(001)-oriented Y2Ge3N4 surface [I4/mmm]; ML-RPBE; adsorption energy of N by RPBE 0.85 eV